Estimates, from a fitted model

ML-estimated characteristic Debye temperature [kelvin]:
NiSeS₃, 270
Ti₂.₇₂Ni₂Sn₀.₂₈, 390
GaZnNb₂, 390
NaCuVO₄, 430
Ca₅In₉ (No. 166), 250
Ti₀.₇₅Nb₀.₂₅Pd₂Sn, 210
Zr₀.₈Ti₀.₂N₀.₉₃₅ (No. 225), 600
SrAs₁.₇Sb₀.₃Cu₂, 230
BaNiSb, 200
NiCuAs₂, 300
Ir₀.₉Pd₀.₁Te₂, 200
Cs₃NbZn₂O₆, 250
Nd₂B₄Ru₅, 330
ZnGe, 310
Sr₃TbZn₆Sb₆P, 230
Mg4Sb6Pd7, 230
Nb₀.₈Zr₀.₂, 240
Ba₃Al₂Ge₃O₁₂, 420
VGd₅Pb₃, 180
BaIn₂Os₂, 200
MgGeAg₂, 230
K₀.₈Cs₀.₂I, 120
LaGeIr, 210
AlPNi₀.₁₅Pd₄.₈₅, 340